Formula; Symmetry; Case; Method; Result
YbMnCrSiNi; I4/mmm; -; ML-r2SCAN; imaginary part of the dielectric constant due to interband transitions at 2 eV 20.8
Sr6AsP3; R3; temperature: 300 K; ML-r2SCAN+rVV10; lattice thermal conductivity at a grain size of 100 nm 1.38 W/m·K
Li3AlIn2Te3S3; Cc; -; ML-r2SCAN+rVV10 shifted to the HSE06 gap; optical absorption edge at 1 μm⁻¹ (direct transitions only) 2.83 eV
Y2NiGaSn5; Amm2; -; ML-r2SCAN; λ at the reflectance dip 454 nm
LaSc2Ag4Al; R-3m; -; ML-r2SCAN; smallest eigenvalue of the unscreened plasma frequency tensor 2.53 eV
CsLaSiO4; P2_1/m; -; ML-r2SCAN shifted to the HSE06 gap; refractive index at 589 nm 1.75
Cs2LiPO4; P2_1/m; -; ML-r2SCAN; birefringence δ 0.013
VIr6Ti; P4/mmm; -; ML-r2SCAN; imaginary part of the dielectric constant due to interband transitions at 0.75 eV 41.5
KRb3Na4Sn4Hg4; P21/m; -; ML-r2SCAN+rVV10; vibrational Helmholtz energy A_vib at 298 K -81 meV atom⁻¹
LaBi4; P4/mbm; -; ML-r2SCAN; bulk modulus (K) 46 GPa
Cs3Rb3CdCl8; R-3m; -; ML-r2SCAN+rVV10 shifted to the HSE06 gap; V-number 45.5
Nb4SnS8; R3m; -; ML-r2SCAN; max. phonon frequency 410 cm⁻¹
K2Zr2O5; Pnna; -; ML-r2SCAN shifted to the HSE06 gap; long-wavelength birefringence 0.039
In4AuAl3; P4/mmm; -; ML-r2SCAN; imaginary part of the dielectric constant due to interband transitions at 1.5 eV 39.1
Pt2AgBi4; Fd-3m; -; ML-r2SCAN+rVV10; CIE L* 80.1
BiTeS4; P4/nmm; -; ML-r2SCAN+rVV10; reflectance (λ = 550 nm) 41.0 %